Machine-learning estimates, not calculations

compound & symmetry & system & method & remark & result \\
\hline
monoclinic HfO2 & - & B on the Hf site next to a Nb atom occupying a Hf site & ML-predicted HSE06 & shallow levels aren't counted & ε(+1/0) above the valence band maximum 0.76 eV \\
θ-Al2O3 & C2/m & first-neighbour pair formed by substitutional Ca on the Al site and the Sc-on-Al substitution & estimated HSE06 & - & pair binding energy for a Fermi level at the valence band's top 0.11 eV \\
zinc-blende CdTe & F-43m & complex of Ca replacing a Cd atom and Hf substituting for Cd & estimated HSE06 & - & neutral-state association energy 0.05 eV \\
diamond cubic Si & Fd-3m & O-on-Si substitution with substitutional Te on the Si site as its nearest neighbour & estimated HSE06 & - & binding energy for O_Si(0) + Te_Si(0) → O_Si–Te_Si(0) 2.56 eV \\
monoclinic ZrO2 & - & empty Zr lattice site adjacent to one Be atom in an interstitial position & surrogate HSE06 & shallow levels aren't counted & transition level for 0/-2 relative to the VBM 1.52 eV \\
rutile SnO2 & - & Y_Sn-Cr_i pair & ML-estimated HSE06 & - & binding energy evaluated at mid-gap 1.77 eV \\
α-quartz SiO2 & - & complex of lithium in place of one silicon atom and an extra, interstitial fluorine atom & ML-estimated HSE06 & - & energy lowering upon pairing, Li_Si(-3) + F_i(-1) → Li_Si–F_i(-4) -1.56 eV \\
4H-SiC & P63mc & C on the Si site paired with a Li_i interstitial & ML-HSE06 & - & binding energy associated with C_Si(0) + Li_i(-1) → C_Si–Li_i(-1) 1.36 eV \\
wurtzite AlN & P63mc & interstitial Co atom with one Ti atom in place of a host Al atom as its nearest neighbour & surrogate HSE06 & shallow levels aren't counted & E(+1/0) − E_VBM 3.93 eV \\
Ga2O3 & - & P on O moving with a neighbouring V_O in the +1 charge state, β-phase & surrogate r2SCAN & - & long-range migration barrier 2.43 eV \\
Si2N2O & - & Te on interstitial sites in the 0 charge state, orthorhombic & ML-estimated HSE06 & - & migration barrier 0.7 eV \\
hexagonal La2O3 & - & nearest-neighbor pair of interstitial K and Ge replacing a La atom & ML-HSE06 & shallow levels aren't counted & transition level for 0/-2 relative to the VBM 4.27 eV \\
zinc-blende InP & - & Cu_In-Ga_P complex & ML-predicted HSE06 & - & charge-conserving binding energy for Cu_In(-1) + Ga_P(+1) → Cu_In–Ga_P(0) 1.67 eV \\
α-quartz GeO2 & P3121 & single Mn interstitial as a nearest neighbour of the S_O substitutional defect & ML-HSE06 & - & charge-conserving binding energy for S_O(0) + Mn_i(-1) → S_O–Mn_i(-1) 0.33 eV \\
ZB GaAs & - & Cl on As's site next to Cu on Ga's site & ML-HSE06 & - & binding energy (positive if they attract) (Fermi level at mid-gap) 1.81 eV \\
bulk 2H-WS2 & - & nearest-neighbor pair of a S atom at an interstitial site and a vacancy on the W site & ML-HSE06 & - & pair binding energy for a Fermi level at the valence band's top 1.67 eV \\
wurtzite BeO & - & hafnium replacing a beryllium atom paired with tantalum substituting for beryllium & ML-predicted HSE06 & - & pair binding energy at total charge +4 -2.15 eV \\
BAs & - & interstitial La [+3], zinc-blende & surrogate r2SCAN & - & activation energy for migration 2.39 eV \\
germanium & - & O on Ge's site next to Sb on Ge's site & ML-predicted HSE06 & shallow levels aren't counted & thermodynamic +1/-1 level above the valence band 0.51 eV \\
bulk 2H-MoS2 & - & Al_Mo-O_S pair & ML-predicted HSE06 & shallow levels aren't counted & -1/-2 level relative to the VBM 0.6 eV \\
c-In2O3 & - & complex of Mn substituting for In and Si substituting for In & ML-HSE06 & shallow levels aren't counted & transition level above valence band (+3/+2) 0.44 eV \\
bulk hexagonal BN & - & As_B substitutional defect and interstitial Cr side by side & ML-predicted HSE06 & shallow levels aren't counted & CBM-referenced depth of ε(-1/-2) 0.03 eV \\
SrTiO3 & - & Te_O–V_O pair, q = +2, tetragonal & estimated r2SCAN & - & diffusion barrier 1.55 eV \\
ZnS & F-43m & 0 state of Sn on interstitial sites, zinc-blende & estimated r2SCAN & - & migration barrier 0.83 eV \\